Rough figures, taken from calculations and perturbed at random

crystal	system	theory	remark	CBM-referenced depth of ε(0/-1) [eV]
monoclinic HfO2	nearest-neighbor pair of a fluorine atom at an interstitial site and scandium at a hafnium site	approximate HSE06	Sc_Hf–F_i(0) can rearrange into a lower defect; the host may rearrange around Sc_Hf–F_i(0); the host may rearrange around Sc_Hf–F_i(-1); Sc_Hf–F_i can rearrange into a lower defect	3.92